ML estimates for real and hypothetical materials:

1. ordered Zr3In0.5Ga0.5 in Pm-3: ML-r²SCAN compression modulus 103 GPa
2. titanium trialuminide in Pm-3m: ML-r²SCAN unscreened plasma frequency 6.11 eV
3. UBiSe in P4/nmm, (001) facet: ML-r²SCAN r²SCAN adsorption energy of H2O -0.59 eV
4. TaSN in C2/m: ML-TASK estimated VBM–CBM gap 1.56 eV
5. FeSi(110) [P2_13] covered by HfSiS(001) [P4/nmm], fit 3: ML-r²SCAN+rVV10 with HSE06 band edges (remark: this method failed a lab check) Φ_Bn 0.64 eV
6. Ag8TeSe6 in Pmn21: ML-r²SCAN hole mass 1.20 m0
7. ordered LiSn0.75Ge0.25P in R3m: ML-r²SCAN+rVV10 compression modulus 45.7 GPa
8. Rb2SnCl6(111) [Fm-3m] covered by Au(110) [Fm-3m]: ML-r²SCAN+rVV10 with HSE06 band edges (remark: this method failed a lab check) Φ_Bn 0.41 eV
9. F-43m BeTe(110) on P42/mnm PdS2(101): ML-r²SCAN+rVV10 with HSE06 band edges valence-band offset (BeTe minus PdS2) 0.29 eV
10. Al7BPdPt7F56 in P2_1/c: ML-r²SCAN0 total (electronic + ionic) dielectric constant 4.59
11. RuAl(110) on In2O3(0001) (corundum structure): ML-r²SCAN+rVV10 (remark: this method failed a lab check) interfacial cleavage energy 1.54 J m⁻²
12. Zr0.45Al0.28Ge0.27O1.86 glass: ML-r²SCAN+rVV10 (remark: a learned potential made the glass) mass per unit volume 4.63 g/cm^3
13. amorphous LuNbO4 on monolayer WS2: ML-r²SCAN with hybrid band edges (remark: a learned potential made the glass; this method failed a lab check) electron injection barrier 1.02 eV
14. interface of MgSe with In0.1875Al0.625Ga0.1875As0.375Sb0.625 grown on GaAs(001): ML-HSE06 with spin–orbit coupling (remark: this method failed a lab check) conduction-band offset (In0.1875Al0.625Ga0.1875As0.375Sb0.625 minus MgSe) -0.07 eV
15. lithium lanthanum polyphosphate in C2/c: ML-r²SCAN hole mass 15.7 m0
16. Rb3BeBr5 in I4/mcm: ML-HSE high-frequency relative permittivity 2.75
17. CaBeO2 in Cmcm: ML-r²SCAN average electron effective mass 0.68 m0
18. Tl2HgSnBr4 in C2/m: ML-r²SCAN+rVV10 average electron effective mass 0.35 m0
19. Li6MgI8 in Fm-3m, Li_Mg: ML-r²SCAN+rVV10 with HSE06 band edges (remark: further charges may be stable) (0/+) donor level above the valence band 0.42 eV
20. Tl2PbNpS4 in P2_12_12_1: ML-r²SCAN+rVV10 hole mass 0.97 m0
21. Fm-3m MgSe(100) on P63/mmc Os(10-10): ML-r²SCAN+rVV10 (remark: this method failed a lab check) work of separation (WoS) 2.05 J m⁻²
22. Lu3CuO6 in Cmc21: ML-r²SCAN hole mass 3.08 m0
23. NbPt2 on SiGe(110): ML-r²SCAN with HSE06 band edges (remark: this method failed a lab check) Φ_Bn 0.79 eV
24. BP(001) covered by ScSi: ML-r²SCAN interfacial energy γ 0.68 J m⁻²